These calculated values have been blurred a little, so none is exact.

Result for Sc migration by the vacancy mechanism in Al2O3 (C2/m, θ-phase, on Al's site, paired with a vacancy of Al, charge -3), approximate r2SCAN meta-GGA level, upper limit on E_mig for 3D diffusion: about 3.62 eV.
System: the 2D heterostructure WSi₂N₄/SnSb₂Te₄; functional: approximate r²SCAN+rVV10 with HSE06 band edges; conduction band offset E_c(WSi₂N₄) − E_c(SnSb₂Te₄): about 1.3 eV.
For the diffusional activation energy for Cu-vacancy-assisted migration of Cu-site Mn in fcc Cu, the approximate r2SCAN meta-GGA value is about 1.93 eV.
Approximate r2SCAN meta-GGA puts the segregation energy E_seg from the In₀.₅Al₀.₅As interior for an interstitial hydrogen atom at the interface of In₀.₅Al₀.₅As grown on (001)-oriented In₀.₅Ga₀.₅As (1.44×10¹⁴ cm⁻²) at about -0.25 eV.
Within approximate r²SCAN+rVV10 with HSE06 band edges, the valence band offset E_v(PdS₂) − E_v(BiOCl) for the 2D heterostructure BiOCl/PdS₂ (remark: this method failed a lab check: barrier for holes) comes to about 2.05 eV.
For a substitutional S atom neighboring a substitutional Pt atom in c-Si, approximate HSE06 hybrid DFT gives the complex binding energy (isolated defects minus complex) for neutral pair from neutral constituents as 1.7 eV.
For the change in n-type Schottky barrier height for the C dopant occupying Si site 2 in plane 1 of an amorphous Hf₀.₅₀Si₀.₅₀ contact to Si (3 Hf and 3 Si nearest neighbors, sample 3), the approximate HSE06+SOC value is 0.1 eV.
Approximate r²SCAN+rVV10 with HSE06 band edges puts the valence band offset E_v(SnS₂) − E_v(MoSTe) for the 2D heterostructure MoSTe/SnS₂ (remark: unreliable, as it has next to no gap; this method failed a lab check: barrier for holes) at -2.27 eV.
Estimated trap level E_t − E_v (−3/−2) for C on O's site next to La on Hf's site in HfO2 (Pca21) (approximate PBE0): about 4.72 eV.
Property: segregation energy E_seg from the GaN interior; system: an interstitial hydrogen atom at the interface of Al₀.₂₅Ga₀.₇₅N grown on (0001)-oriented GaN (2.85×10¹⁴ cm⁻²); approximate r2SCAN meta-GGA value: about -0.06 eV.
For Ga substituting for Al neighboring F substituting for O in α-Al₂O₃, the ΔE relative to the closest pair (lowest found, q = +1, d = 3.86 Å) at the approximate r2SCAN meta-GGA level of theory is 0.05 eV.
